Values estimated by a neural network (not first-principles results)

Crystal  Symmetry  System  Functional  Ionisation energy [eV]
FrSrMn5O11  Pnma  (001) surface, from the bulk band edges  ML-r²SCAN+U  4.94
Sr6Sb3P  P21/c  (010) surface, from the bulk band edges  ML-r²SCAN+rVV10  3.06
BaCu(SO4)2(1-13) surface  P-1  from the bulk band edges  ML-HSE06  8.60
Sc2W4O15  P-1  (010) surface, from the bulk band edges  ML-HSE06  9.63